Machine-learning estimates, not calculations

We ran ML-predicted HSE06 on Bi on C's site next to interstitial Na in C (Fd-3m) and found that its binding energy of the complex ((Bi_C–Naᵢ)[2+] from Bi_C[1+] + Naᵢ[1+], energy cost of separating the pair) is -0.81 eV. When the Br_O–Ti_Ge center in alpha-quartz germanium oxide (P3₁21) is calculated with ML-predicted HSE06, the binding energy of the complex ((Br_O–Ti_Ge)[2+] from Br_O[1+] + Ti_Ge[1+], energy cost of separating the pair) is 0.19 eV. When the Be_W–Re_W center in 2H-tungsten(IV) selenide is calculated with ML-predicted HSE06, the binding energy of the complex (Fermi energy at mid-gap, energy cost of separating the pair) is 0.9 eV. We ran surrogate HSE06 on the Pd_Si–Liᵢ center in elemental silicon and found that its binding energy of the complex (neutral pair from neutral constituents, energy cost of separating the pair) is 0.97 eV. We ran ML-estimated HSE06 on the F_O–Li_Si center in alpha-quartz silicon(IV) oxide (P3₂21) and found that its binding energy of the complex ((F_O–Li_Si)[0] from F_O[1+] + Li_Si[1−], energy cost of separating the pair) is 3.43 eV. We ran surrogate HSE06 on the C_Al–Fe_Al center in α-aluminium oxide (R3̄c) and found that its binding energy of the complex ((C_Al–Fe_Al)[2+] from C_Al[1+] + Fe_Al[1+], energy cost of separating the pair) is 0.58 eV. We ran estimated HSE06 on the Si_B–Zr_B center in h-boron nitride and found that its binding energy of the complex (neutral pair from neutral constituents, energy cost of separating the pair) is 1.61 eV. We ran ML-HSE06 on the Sc_Hf–Vac_Zr center in hafnium zirconate (Pc) (ordered alloy) and found that its binding energy of the complex (neutral pair from neutral constituents, energy cost of separating the pair) is 0.74 eV. We ran ML-estimated HSE06 on the Ca_Sr–Mg_Ti center in tetragonal strontium titanium oxide and found that its binding energy of the complex ((Ca_Sr–Mg_Ti)[2−] from Ca_Sr[0] + Mg_Ti[2−], energy cost of separating the pair) is -0.12 eV. When the Crᵢ–Liᵢ center in gallium monoarsenide is calculated with ML-estimated HSE06, the binding energy of the complex ((Crᵢ–Liᵢ)[1+] from Crᵢ[0] + Liᵢ[1+], energy cost of separating the pair) is 0.26 eV. When the Zn_Si–Vac_Ge center in zinc blende SiGe (ordered alloy) is calculated with ML-HSE06, the binding energy of the complex ((Zn_Si–Vac_Ge)[2−] from Zn_Si[2−] + Vac_Ge[0], energy cost of separating the pair) is 1.14 eV. When the Ta_Ga–Liᵢ center in beta-gallia (C2/m) is calculated with ML-HSE06, the binding energy of the complex ((Ta_Ga–Liᵢ)[1+] from Ta_Ga[0] + Liᵢ[1+], energy cost of separating the pair) is 0.12 eV.